Surrogate-model predictions

Task: estimate the ML-predicted r²SCAN+rVV10 result for Pm-3m ErMg(100) on P63/mmc Ho(0001).
Answer: work of separation (WoS) 2.4 J/m²

Task: estimate the ML-predicted r²SCAN+rVV10 result for Ac(111) on top of BAs(111)A (remark: this method failed a lab check: work of separation).
Answer: work of separation (WoS) 2.3 J/m²

Task: estimate the ML-predicted r²SCAN+rVV10 result for PdCoO2(01-12) on top of LaCuO2(01-12) (remark: this method failed a lab check: work of separation).
Answer: work of separation (WoS) 1.6 J/m²

Task: estimate the ML-predicted r²SCAN+rVV10 result for Pm-3m Ti3AlN(100) on P4/nmm CaHCl(001) (remark: this method failed a lab check: work of separation).
Answer: work of separation (WoS) 0.4 J/m²